Compound	Space group	Functional	Imaginary part of the dielectric constant due to interband transitions at 0.5 eV
orthorhombic Y₄InAg₃Te₃Pd₇	Cmmm	ML-DFT-r2SCAN	30.9
orthorhombic Ba₂SbCd₄O₈	Cmmm	ML-DFT-r2SCAN	0.52
orthorhombic In₃PtO	Cmcm	ML-DFT-r2SCAN	38.2
orthorhombic Ca₂CuSi₃	Fmmm	ML-DFT-r2SCAN	18.0